Surrogate-model predictions

Task: estimate the ML-estimated r²SCAN+rVV10 result for the Pd2Si(10−11) (Fe2P type)–Al(111) interface (remark: this method has passed no lab check, and failed one on pairs that react).
Answer: work of separation 2.71 J/m²

Task: estimate the ML-estimated r²SCAN+rVV10 result for NaF(100) on HfSe2(0001).
Answer: work of separation 0.27 J/m²

Task: estimate the ML-estimated r²SCAN+rVV10 result for the ZnWO4(010) (wolframite type)–Co(0001) interface (remark: this method failed a lab check: a work of adhesion's change between two substrates).
Answer: work of separation 1.04 J/m²

Task: estimate the ML-estimated r²SCAN+rVV10 result for Pd(110) on Sn(101).
Answer: work of separation 3.72 J/m²

Task: estimate the ML-estimated r²SCAN+rVV10 result for Ibam Ba2ZnSb2(010) on P21/c TaON(100).
Answer: work of separation 1.02 J/m²

Task: estimate the ML-estimated r²SCAN+rVV10 result for V3B2(110) on SrMg2Sb2(0001) (remark: this method failed a lab check: work of separation).
Answer: work of separation 2.13 J/m²

Task: estimate the ML-estimated r²SCAN+rVV10 result for MgPd(110) on RuSb2(110) (remark: this method failed a lab check: work of separation).
Answer: work of separation 1.86 J/m²

Q: What does ML-estimated r²SCAN+rVV10 give for Sr(111) on C-ended Ti3AlC(111) (antiperovskite structure) (remark: this method has passed no lab check, and failed one on pairs that react)?
A: The work of separation is 2.16 J/m².